All results below come from a machine-learned surrogate that estimates what the named method would give; none is a calculation or measurement. Some random noise has been added.

The interfacial work of separation for Pb (001) on rock salt-type TaN (110) with S impurities at 1.1e15 cm⁻² between them (remark: this method has passed no lab check, and failed one on pairs that react), according to estimated r2SCAN+rVV10, is 1.4 J/m^2.
If you need the interface segregation energy for an interstitial Ti atom at the Hf₃Si₂/Ge (111) interface (remark: an idealized interface), estimated r²SCAN gives -3.24 eV.
With the estimated HSE functional, the pairing energy (neutral defects, isolated defects minus complex) for a Re atom occupying a Zn lattice site complexed with a Ta atom occupying a Zn lattice site in zincblende ZnS (F-43m, no. 216) works out to 2.7 eV.
Turning to an interstitial N atom attached to a monovacancy with four In substituted in its first shell in Si, the estimated HSE interstitial binding energy (relative to the existing neutral cluster and a distant neutral interstitial, positive if bound) amounts to 2.1 eV.
When Ag on Ge's site next to Ti on Ge's site in diamond-cubic Ge (Fd-3m) is treated with estimated HSE, the pair binding energy for neutral defects (positive means attraction) is 0.8 eV.
In the case of a pair made of P on the O site and Si on the O site in rutile TiO$_2$, the binding energy (positive if they attract) (between neutral defects) from estimated HSE is -1.1 eV.
The entry for interstitial Ni where amorphous Ga₀.₉Al₀.₁O₁.₅ meets Si (100) (remark: an idealized interface; a learned potential made the glass) records the estimated r²SCAN segregation energy (dopant energy at the best interface site minus that inside the semiconductor) as about -0.3 eV.
The entry for the SbP2V complex in Si (remark: all defects neutral) records the estimated HSE cumulative binding energy as about 5.36 eV.
Estimated r²SCAN predicts the solute segregation energy (energy with the dopant at its preferred interface site less that with it in the semiconductor) for the Be-on-Si substitution where PdCu₃ (relaxed from COD 5910109) meets SiGe (110) (remark: an idealized interface) to be -1.4 eV.
In the case of the BeAu/Si (111) heterointerface hosting interstitial Ta (remark: an idealized interface), the interface segregation energy from estimated r²SCAN is -2.1 eV.
Evaluating the binding energy E<sub>b</sub> (neutral defects, positive if bound) for the hydrogen-fluorine pair (H<sub>i</sub>–F<sub>Sb</sub>) in GaSb-I with estimated HSE gives 2.1 eV.
The estimated HSE functional places the total binding energy (energy released on assembling the neutral cluster from isolated neutral defects) for a vacancy whose nearest neighbours include two In and two Zn in diamond-cubic Ge (Fd-3m) at 4.5 eV.
